Surrogate-model predictions

With ML-estimated HSE06, we obtain for the Be-Ba pair (Be_i–Ba_Hf) in monoclinic hafnia in P21/c a binding energy (> 0 is attractive) for (Ba_Hf–Be_i)′′ from Ba_Hf′′ + Be_i× of 0.5 eV.